compound & functional & remark & result \\
\hline
β-Al1.5Ga0.5O3/β-AlIn0.25Ga0.75O3 on β-Ga2O3(001) & an ML model of a dielectric-dependent hybrid with spin–orbit coupling & this method failed a lab check & valence band offset ΔE$_{v}$ (positive if lower in β-AlIn$_{0.25}$Ga$_{0.75}$O$_{3}$) -0.14 eV \\
SrSn$_{0.5}$Hf$_{0.5}$O$_{3}$–KNb$_{0.5}$Ta$_{0.5}$O$_{3}$ heterointerface on LaAl$_{0.75}$In$_{0.25}$O$_{3}$(001) & an ML model of a dielectric-dependent hybrid with spin–orbit coupling & this method failed a lab check & valence band offset ΔE$_{v}$ (positive if lower in KTa$_{0.5}$Nb$_{0.5}$O$_{3}$) -0.40 eV \\
PbHfO3/Ba0.5Sr0.5TiO3 on Ba0.5Pb0.5Sn0.5Ti0.5O3(001) & an ML model of a dielectric-dependent hybrid with spin–orbit coupling & this method failed a lab check & valence band offset ΔE$_{v}$ (positive if lower in Ba$_{0.5}$Sr$_{0.5}$TiO$_{3}$) 0.47 eV \\
β-Al$_{1.25}$In$_{0.5}$Ga$_{0.25}$O$_{3}$–β-Ga$_{2}$O$_{3}$ heterointerface on β-AlGaO$_{3}$(010) & an ML model of a dielectric-dependent hybrid with spin–orbit coupling & this method failed a lab check & valence band offset ΔE$_{v}$ (positive if lower in β-Ga$_{2}$O$_{3}$) -0.08 eV \\